About these data: all values are estimated by a machine-learned model of the named method and are neither calculated nor measured. Some random noise has been added.

Density functional theory with ML-predicted HSE06 puts the binding energy (drop in energy from two distant neutral defects to one neutral pair) for BeO (P63mc) with As substituting for O sitting right next to H substituting for O at -0.1 eV.
The ML-predicted r2SCAN bulk-to-interface segregation energy for substitutional Sn at an interface site in the Pt (fcc)/Si(001) stack (remark: an idealized interface) is -0.5 eV.
The entry for a layer of Pb(001) on a substrate of Si-ended Mo3Si(110) (A15 structure) with S at 1/3 monolayer coverage sandwiched between them (remark: this method has passed no lab check, and failed one on pairs that react) records the ML-predicted r2SCAN+rVV10 work of separation after relaxation as 1.0 J/m².
Question: For a substitutional Bi atom at the SiGe(001) face beneath a layer of V (bcc) (remark: an idealized interface), what is the interface segregation energy (lowest-energy interface site minus semiconductor bulk site) in ML-predicted r2SCAN? Answer: about -1.3 eV.
Method: ML-predicted r2SCAN; property: interfacial segregation energy; structure: GdSi on Ge(001) with one W atom in an interstitial position at the interface (remark: an idealized interface); value: about -4.5 eV.
Estimated dopant segregation energy for an interstitial Cl atom at the boundary between Si(110) and a film of TaB2 (remark: an idealized interface) (ML-predicted r2SCAN): -0.70 eV.
At the ML-predicted HSE06 level, the pairwise binding energy for the nearest-neighbour pair of the Cu-on-Si substitution and S at a site normally held by Si in Si (Fd-3m) (remark: all defects neutral) is 2.0 eV.
Method: ML-predicted r2SCAN; property: energy of segregation (dopant at the optimal interface site minus dopant in the semiconductor); structure: Ag at an interstitial site at the V (bcc)/SiGe(110) interface (remark: an idealized interface); value: about -2.02 eV.
